A fitted model's guesses for possibly hypothetical materials (not calculations)

When La7Fe3SiC8Se in P-4m2 is calculated with ML-r2SCAN meta-GGA, the reflectivity at 633 nm is 42.0 %.

We ran ML-r2SCAN meta-GGA on Ti2AuPtCu2Al2 in P-4m2 and found that its reflectivity at 633 nm is 48.0 %.

We ran ML-r2SCAN meta-GGA on Ta4Be3 in P6/mmm and found that its reflectivity at 633 nm is 57.8 %.

When Nb9Al5Ni3Ir3 in P21/m is calculated with ML-r2SCAN meta-GGA, the reflectivity at 633 nm is 57.8 %.

We ran ML-r2SCAN meta-GGA on PuPd6Sn2 in C2/m and found that its reflectivity at 633 nm is 57.4 %.

We ran ML-r2SCAN meta-GGA on La2Ga18FePt3 in P63mc and found that its reflectivity at 633 nm is 62.1 %.

We ran ML-r2SCAN meta-GGA on Cu3PtGe3 in Cmcm and found that its reflectivity at 633 nm is 67.1 %.

We ran ML-r2SCAN meta-GGA on Ba2Pd4GaSn3 in P-4m2 and found that its reflectivity at 633 nm is 67.7 %.

When Ti5AgIn2 in I4/mmm is calculated with ML-r2SCAN meta-GGA, the reflectivity at 633 nm is 54.1 %.

We ran ML-r2SCAN meta-GGA on RhGeSb in P21/c and found that its reflectivity at 633 nm is 45.3 %.

When Y5ZrPd6 in Immm is calculated with ML-r2SCAN meta-GGA, the reflectivity at 633 nm is 57.7 %.

When MgPdP in P21/m is calculated with ML-r2SCAN meta-GGA, the reflectivity at 633 nm is 29.8 %.

When ZrTa14Cr in Cmmm is calculated with ML-r2SCAN meta-GGA, the reflectivity at 633 nm is 56.7 %.

When Y2HfSc15CuO9 in P-3m1 is calculated with ML-r2SCAN meta-GGA, the reflectivity at 633 nm is 49.2 %.

When Hf5Sc6Ga2N5O in Fm-3m is calculated with ML-r2SCAN meta-GGA, the reflectivity at 633 nm is 50.0 %.

We ran ML-r2SCAN meta-GGA on SrLa4Fe4 in I4/m and found that its reflectivity at 633 nm is 55.8 %.

We ran ML-r2SCAN meta-GGA on NiPd6Sb in C2/m and found that its reflectivity at 633 nm is 64.6 %.

When SrMg4Sn2Ru3 in Pnma is calculated with ML-r2SCAN meta-GGA, the reflectivity at 633 nm is 50.9 %.

We ran ML-r2SCAN meta-GGA on Zn3C in P6322 and found that its reflectivity at 633 nm is 51.4 %.

We ran ML-r2SCAN meta-GGA on YRh2CuSc4 in R-3m and found that its reflectivity at 633 nm is 48.0 %.

When Sc6Ru2Au in Immm is calculated with ML-r2SCAN meta-GGA, the reflectivity at 633 nm is 55.9 %.

We ran ML-r2SCAN meta-GGA on PdPtAgIn in Pmmm and found that its reflectivity at 633 nm is 63.0 %.

We ran ML-r2SCAN meta-GGA on CaLa2Ga3Cu12 in R3m and found that its reflectivity at 633 nm is 63.2 %.

When Ba2ZrRh4Ga3 in P-4m2 is calculated with ML-r2SCAN meta-GGA, the reflectivity at 633 nm is 49.8 %.